According to ML-r²SCAN, amorphous Zr43Al32Ta25 oxide (remark: a learned potential made the glass) has an ε_s of 17.6.

According to ML-r²SCAN, a-ZrO2-Ta2O5 (molar ratio 88.3:11.7) (remark: a learned potential made the glass) has an ε_s of 23.3.

According to ML-r²SCAN, amorphous La₀.₈₂Ta₀.₁₈O₁.₁₂N₀.₃₇₃ (remark: a learned potential made the glass) has an ε_s of 26.5.

At the ML-r²SCAN level, a-Si0.84Ca0.16O0.65N0.79 (remark: a learned potential made the glass) shows an ε_s of 8.2.